Rough figures, taken from calculations and perturbed at random.

At the approximate r2SCAN level, the segregation energy E_seg from the Si0.25Ge0.75 interior for N substituting for Ge or Si at the interface of Ge grown on Si0.25Ge0.75(001) (2D concentration of 1.59×10¹⁴ atoms per cm²) (remark: another sort of site lies lower; the alloy is an ordered stand-in) is -0.04 eV.
For a system consisting of P for Ge in plane 2 (site 1, with 2 Ge and 2 Si as neighbours) at a contact of amorphous Ti0.50(Si,Ge)0.50 on Si0.5Ge0.5, sample 2, the approximate r2SCAN (VASP, relaxed) segregation energy relative to the bulk is about -0.4 eV.
For reference, the approximate r2SCAN impurity-induced band-offset change (Ge minus Si) for Sn substituting for Ge or Si at the Ge/Si(111) heterointerface (2D concentration of 1.95×10¹⁴ atoms per cm²) is 0.0 eV.
Next is the S-S pair (S_Si–S_Si) in diamond cubic silicon, where approximate HSE06 puts the Eb (energy cost of separating the pair) for Fermi energy at the conduction band edge at about 2.50 eV.
Modelling C on O's site next to Zr on In's site in bixbyite In2O3 (Ia-3) with approximate HSE06, one finds that the Eb (energy cost of separating the pair) for neutral pair from neutral constituents is -0.28 eV.
With approximate HSE06, the Eb (energy cost of separating the pair) for neutral pair from neutral constituents for the Hf-Be pair (Hf_Ga–Be_Ga) in beta-gallium(III) oxide (C2/m, no. 12) is 3.76 eV.
Turning to Cu_i migration in hafnium orthosilicate (I4_1/amd, no. 141, zircon-type, charge state +1), the approximate r2SCAN barrier to migration in the [0 0 1] direction amounts to about 0.10 eV.
Applied to the Sn-Si pair (Sn_In–Si_In) in CuAu-I ordered InGaAs2 (alloy with ordered site occupancy), approximate r2SCAN gives the Eb (energy cost of separating the pair) for Si_In^{+} + Sn_In^{+} -> (Si_In-Sn_In)^{2+} as -0.31 eV.
We consider the interface of GaAs0.1875P0.625Sb0.1875 with GaP, strained to GaP (001), for which the approximate HSE06 + SOC conduction band offset Ec(GaP) − Ec(GaAs0.1875P0.625Sb0.1875) is 0.13 eV.
We consider Pm-3m TiTc(111) on Fm-3m Au(111), for which the approximate r2SCAN+rVV10 work of separation per unit area is 3.45 J/m^2.
